Rough figures, taken from calculations and perturbed at random

## rutile GeO2, Ga interstitial [+3]
approximate HSE06 results
migration barrier (along [0 0 1]): 0.4 eV

## ZnS (F-43m), -3 state of Zn-site Cu with an adjacent Zn vacancy, zinc-blende
approximate r2SCAN results
remark: The guest and the vacancy have formal charges of one sign, so they may repel, and be kept together only by the definition
migration barrier (in all three dimensions): 1.15 eV

## Al2O3, Mn(i) with charge 0, θ-phase, unpaired electrons: 3
approximate r2SCAN results
diffusion barrier (along [0 1 0]): 0.44 eV

## wurtzite AlN, Si(Al) diffusing via V(Al), q = -2
approximate HSE06 results
diffusion barrier (within the (0 0 1) plane): 3.35 eV

## wurtzite BeO, -2 state of the Ca_Be–V_Be complex
approximate r2SCAN results
migration barrier (within the (0 0 1) plane): 2.2 eV

## zinc-blende GaAs, interstitial N atoms [0], unpaired electrons: 1
approximate r2SCAN results
migration enthalpy (in all three dimensions): 1.25 eV

## La2O3 (P-3m1), -3 state of B(La) diffusing via V(La), hexagonal
approximate HSE06 results
rate-limiting migration barrier (within the (0 0 1) plane): 2.04 eV

## zinc-blende BAs, Si in interstitial configuration carrying total charge 0
approximate r2SCAN results
migration barrier (in all three dimensions): 1.88 eV